Estimated by a model fitted to DFT

When I41/a SrZnF4(001) on P63mc GaN(10-10) is calculated with surrogate r2SCAN+rVV10, the work per unit area to separate the interface into two free surfaces is 1.37 J m-2.